Properties predicted by machine learning for materials that may not exist:

- trigonal Zr2Ni6Ga (space group P-3m1): ML-DFT-r2SCAN rms Fermi velocity 3.44 ×10⁵ m/s
- Im-3m Nb(110) on I4/mmm Bi2O2Se(103): ML-r2SCAN+rVV10 shortest distance across 2.02 Å
- orthorhombic Mg2ZnF6 (space group Cmmm): ML-DFT-r2SCAN hole density of states mass 9.1 m_e
- monoclinic K3OsI8 (space group P2_1/m): ML-r2SCAN+rVV10 largest spin moment within a sphere 1.23 μB